Surrogate-model predictions

| crystal | symmetry | system | theory | result |
|---|---|---|---|---|
| β-Si3N4 | - | Si occupying one N site with one Sn atom in place of a host Si atom as its nearest neighbour | ML-HSE06 | charge-conserving binding energy for Si_N(+1) + Sn_Si(0) → Si_N–Sn_Si(+1) 0.69 eV |
| rutile TiO2 | P42/mnm | Zr_Ti substitution paired with a H interstitial | surrogate HSE06 | energy lowering upon pairing, Zr_Ti(0) + H_i(+1) → Zr_Ti–H_i(+1) -0.08 eV |
| monoclinic HfO2 | P21/c | one Zr atom in place of a host Hf atom and the Na_i defect on neighbouring sites | ML-HSE06 | binding energy (positive if they attract) (Zr_Hf(0) + Na_i(-1) → Zr_Hf–Na_i(-1)) 0.39 eV |
| crystalline InGaZnO4, with Ga and Zn ordered in rows | - | Y on Zn's site next to Zn on Ga's site | ML-predicted HSE06 | binding energy for E_F pinned at the conduction band's bottom 0.44 eV |